Estimates for ideal, clean interfaces

surrogate r²SCAN+rVV10 gives Pm-3m ZrRu(100) on Pm-3m TiIr<sub>3</sub>(100) a work of separation of 5.4 J/m².